ML estimates for real and hypothetical materials (not calculations):

[ML-r2SCAN] Mg4Ag2In3 (P-1): plasma frequency ωp = 6.6 eV
[ML-r2SCAN] cubic Y7CaN8 (#225), Ca–Y exchange defect, charge: 0: swap energy ΔE_swap for two nearby atoms = 0.0 eV
[ML-r2SCAN] rhombohedral Ti2V5C4N3 (#166), (01-18) facet: work function φ = 3.8 eV
[ML-r2SCAN+D4] orthorhombic Eu3Rh8B6 (#69): E_form = -0.7 eV/atom
[ML-HSE06] trigonal CaZrTeO6 (#149), (11-20) facet, from the bulk band edges: VBM depth below vacuum = 8.6 eV
[ML-r2SCAN+U] triclinic Mn2O2(TeO3) (#2): mh* = 6 mₑ
[ML-r2SCANh] BaCaZn2TeSe3 (P-6m2): estimated bandgap = 1.7 eV
[ML-r2SCAN+rVV10] hexagonal CaMnS3 (#194), (10-10) facet: work function φ = 5.1 eV
[ML-r2SCAN] tetragonal CeBiPuO2 (#107), (110) facet: r²SCAN adsorption energy of OOH = 2.1 eV
[ML-r2SCAN+rVV10] 1L-HfS2 in contact with ruthenium aluminide (110): unrelaxed W_sep = 1.6 J m-2
[ML-r2SCAN] Ru (P63/mmc), dilute Si solute: solution energy referenced to the solute's elemental chemical potential = -0.5 eV
[ML-r2SCAN+rVV10] trigonal Ca4Hf2IrS6O (#164), (10-13) facet: work function φ = 3.4 eV
[ML-r2SCAN+rVV10] SbSe (Cmce): estimated bandgap = 0.0 eV
[ML-HSE06] Mo4(YH4)(NH2)3 (I213): high-frequency dielectric constant = 9
[ML-r2SCAN] amorphous Si46Sc44La10 oxide (remark: a learned potential made the glass): energy of formation = -3.3 eV/atom
[ML-HSE06] rhombohedral NaGeO2 (#166), O(i) center (remark: further charges may be stable): (0/1-) acceptor level above the valence band = 1.9 eV
[ML-r2SCAN] orthorhombic ZrRh2Pt5 (#69): plasma frequency ωp = 4.3 eV
[ML-r2SCAN+rVV10] amorphous In-doped Y2O3 (3 cation % In) (remark: a learned potential made the glass): mass density = 5.1 g cm⁻³
[ML-r2SCAN] rhombohedral lithium niobate (LiNbO3) (#148): average LTC at 300 K excluding isotope scattering, from r2SCAN Boltzmann transport calculations = 3.0 W/(m K)
[ML-r2SCAN with hybrid band edges] a-Si0.9Al0.1O0.43N1.01 in contact with 4H-SiC (remark: a learned potential made the glass; this method failed a lab check): electron barrier height = 1.8 eV
[ML-r2SCAN] La2Co4GeSi3 (P4mm): E_form = -0.6 eV/atom
[ML-r2SCAN+rVV10] tetragonal magnesium fluoride (100)/tetragonal zinc diphosphide (001) interface (remark: this method failed a lab check): work of separation W_sep = 0.3 J m-2
[ML-r2SCAN] orthorhombic Ba4Al3Ge (#25): E_form = -0.3 eV/atom
[ML-HSE06 on a learned potential's paths] BeZn7Te8 (F-43m), Zn migration by the vacancy mechanism, charge: 2, path: the easiest: barrier height for migration = 1.2 eV
[ML-r2SCAN] Au impurity in Ta at T = 500 K: ΔG_seg at grain boundaries = -0.6 eV
[ML-r2SCAN+rVV10 with HSE06 band edges] Im-3m Fe(110) on F-43m BP(110) (remark: this method failed a lab check): n-type SBH = 1.1 eV
[ML-r2SCAN+rVV10 with HSE06 band edges] Im-3m K(111) on Fm-3m LiBr(100) (remark: this method failed a lab check): n-type SBH = 0.8 eV
[ML-r2SCAN] Cl impurity in HCP Co at T = 550 K: ΔG_seg at grain boundaries = -1.1 eV
[ML-r2SCAN] Sr3Mg on top of a-Al2O3 (remark: a learned potential made the glass): rigid work of separation = 2.5 J m-2
[ML-r2SCAN+rVV10] orthorhombic MnPd2Sb (#59): plasma frequency ωp = 4.4 eV
[an ML model of the study of adsorption in HSE06 (starting from r2SCAN's structures)] rhombohedral Zr2Sc2TiAg3 (#166), (01-18) facet: N adsorption energy (HSE06) = -3.3 eV
[ML-r2SCAN] hexagonal YCu4Rh (#187): room-temperature resistivity = 16 μΩ cm